Machine-learning estimates, not calculations

Calculations on a complex of the Zr-on-Sc substitution and one Mn atom in an interstitial position at nearest-neighbour separation in bixbyite Sc2O3 with surrogate HSE06 yield a fixed-charge binding energy for Zr_Sc(+1) + Mn_i(+2) → Zr_Sc–Mn_i(+3) of -0.47 eV.